Estimated by a model fitted to DFT

Crystal; Case; Functional; Binding energy in the neutral charge state [eV]
diamond cubic Si; O on the Si sublattice in the first coordination shell of O at an interstitial site; estimated HSE06; 1.31